Surrogate-model predictions

estimated DFT-HSE06 predicts that the complex formed by a Cr interstitial defect and the O vacancy in InGaZnO4 (P2/m) (alloy with ordered site occupancy) (remark: shallow levels aren't counted) has a transition level above valence band (+2/+1) of 2.3 eV.

surrogate DFT-HSE06 gives the complex formed by the Ca self-interstitial and Ga incorporated on the Ca sublattice in CaF2 (Fm-3m) (remark: shallow levels aren't counted) a transition level above valence band (-1/-3) of 9.27 eV.

ML-predicted DFT-HSE06 predicts that the complex formed by Na incorporated on the Zn sublattice and Ag incorporated on the Zn sublattice in zinc blende ZnS (F-43m) (remark: shallow levels aren't counted) has a transition level above valence band (0/-1) of 0.37 eV.

estimated DFT-HSE06 gives the complex formed by W incorporated on the Hf sublattice and antisite O on the Si sublattice in HfSiO4 (I4_1/amd) (remark: shallow levels aren't counted) a transition level above valence band (+2/+1) of 2.76 eV.

estimated DFT-HSE06 predicts that the complex formed by a vanadium interstitial defect and Ca incorporated on the Zr sublattice in zircon (ZrSiO4) (remark: shallow levels aren't counted) has a transition level above valence band (0/-1) of 4.51 eV.

ML-DFT-HSE06 gives the complex formed by Ti incorporated on the W sublattice and Sc incorporated on the W sublattice in 2H-WS2 (P6_3/mmc) (remark: shallow levels aren't counted) a transition level above valence band (-2/-3) of 1.24 eV.

ML-predicted DFT-HSE06 gives La on Ti's site next to Lu on Ti's site in anatase TiO2 (I41/amd) (remark: shallow levels aren't counted) a transition level above valence band (+1/0) of 0.84 eV.

surrogate DFT-HSE06 predicts that the complex formed by a Be interstitial defect and Mo incorporated on the Ce sublattice in ceria (CeO2) (remark: shallow levels aren't counted) has a transition level above valence band (+2/0) of 2.89 eV.

estimated DFT-HSE06 predicts that the complex formed by a vanadium interstitial defect and a vanadium interstitial defect in diamond cubic Si (remark: shallow levels aren't counted) has a transition level above valence band (+2/+1) of 0.42 eV.

ML-estimated DFT-HSE06 gives the complex formed by Sn incorporated on the Si sublattice and Cu incorporated on the Si sublattice in α-quartz SiO2 (remark: shallow levels aren't counted) a transition level above valence band (-2/-3) of 4.94 eV.

ML-predicted DFT-HSE06 gives the complex formed by a Ni interstitial defect and P incorporated on the Ga sublattice in wurtzite GaN (P6_3mc) (remark: shallow levels aren't counted) a transition level above valence band (+2/0) of 2.68 eV.

ML-estimated DFT-HSE06 predicts that the complex formed by a Ni interstitial defect and Ta incorporated on the Zr sublattice in monoclinic ZrO2 (remark: shallow levels aren't counted) has a transition level above valence band (+4/+3) of 0.63 eV.

ML-predicted DFT-HSE06 predicts that the complex formed by Zn incorporated on the Si sublattice and Sn incorporated on the Si sublattice in β-Si3N4 (remark: shallow levels aren't counted) has a transition level above valence band (-1/-2) of 1.6 eV.

estimated DFT-HSE06 predicts that the complex formed by antisite O on the N sublattice and Ag incorporated on the Si sublattice in sinoite (Si2N2O) (remark: shallow levels aren't counted) has a transition level above valence band (+1/0) of 0.4 eV.

estimated DFT-HSE06 predicts that the complex formed by Ta incorporated on the Al sublattice and La incorporated on the Al sublattice in theta-Al2O3 (remark: shallow levels aren't counted) has a transition level above valence band (0/-1) of 6.24 eV.

ML-DFT-HSE06 gives the complex formed by the Sn vacancy and Mn incorporated on the Sn sublattice in cassiterite (SnO2) (remark: shallow levels aren't counted) a transition level above valence band (-1/-3) of 2.25 eV.

surrogate DFT-HSE06 gives the complex formed by O incorporated on the N sublattice and Cd incorporated on the Al sublattice in wurtzite AlN (P6_3mc) (remark: shallow levels aren't counted) a transition level above valence band (0/-2) of 5.52 eV.

ML-DFT-HSE06 gives the complex formed by substitutional Be and substitutional Be in C (Fd-3m) (remark: shallow levels aren't counted) a transition level above valence band (-1/-2) of 3.22 eV.

surrogate DFT-HSE06 predicts that La on Cu's site next to interstitial Cr in Cu2O (Pn-3m) (remark: shallow levels aren't counted) has a transition level above valence band (+3/+2) of 0.27 eV.

surrogate DFT-HSE06 predicts that the complex formed by Ta incorporated on the La sublattice and Fe incorporated on the La sublattice in hexagonal La2O3 (remark: shallow levels aren't counted) has a transition level above valence band (-2/-3) of 4.8 eV.

ML-estimated DFT-HSE06 gives the complex formed by a N interstitial defect and a Li interstitial defect in ZB InP (remark: shallow levels aren't counted) a transition level above valence band (+2/+1) of 0.18 eV.

ML-predicted DFT-HSE06 gives Li on In's site next to Sc on Ga's site in CuAu-I ordered InGaAs2 (P-4m2) (an ordered alloy) (remark: shallow levels aren't counted) a transition level above valence band (0/-1) of 0.07 eV.

ML-estimated DFT-HSE06 predicts that the complex formed by a Cl interstitial defect and W incorporated on the Mo sublattice in 2H-MoS2 (P6_3/mmc) (remark: shallow levels aren't counted) has a transition level above valence band (0/-1) of 1.22 eV.

ML-predicted DFT-HSE06 predicts that the complex formed by a Be interstitial defect and Cl incorporated on the O sublattice in C-type Sc2O3 (remark: shallow levels aren't counted) has a transition level above valence band (+1/0) of 5.06 eV.

ML-estimated DFT-HSE06 gives Ga on Si's site next to Sn on C's site in 4H-SiC (P63mc) (remark: shallow levels aren't counted) a transition level above valence band (+1/0) of 0.92 eV.

estimated DFT-HSE06 predicts that P on Zr's site next to a vacancy of Hf in HfZrO4 (Pc) (an ordered alloy) (remark: shallow levels aren't counted) has a transition level above valence band (-5/-7) of 5.54 eV.

estimated DFT-HSE06 gives the complex formed by a Ni interstitial defect and a Be interstitial defect in wurtzite ZnO (remark: shallow levels aren't counted) a transition level above valence band (+2/0) of 2.44 eV.

ML-DFT-HSE06 gives the complex formed by a K interstitial defect and C incorporated on the Se sublattice in 2H-WSe2 (P6_3/mmc) (remark: shallow levels aren't counted) a transition level above valence band (+1/0) of 0.15 eV.

estimated DFT-HSE06 predicts that the complex formed by a vanadium interstitial defect and Cl incorporated on the O sublattice in β-Ga2O3 (C2/m) (remark: shallow levels aren't counted) has a transition level above valence band (+2/+1) of 3.5 eV.

ML-predicted DFT-HSE06 gives the complex formed by Sr incorporated on the B sublattice and Mo incorporated on the B sublattice in h-BN (remark: shallow levels aren't counted) a transition level above valence band (-1/-2) of 5.22 eV.

estimated DFT-HSE06 predicts that the complex formed by the Mg vacancy and I incorporated on the O sublattice in rock salt MgO (remark: shallow levels aren't counted) has a transition level above valence band (+3/+2) of 0.54 eV.

estimated DFT-HSE06 predicts that the complex formed by the O vacancy and Te incorporated on the O sublattice in bixbyite In2O3 (remark: shallow levels aren't counted) has a transition level above valence band (+8/+6) of 0.14 eV.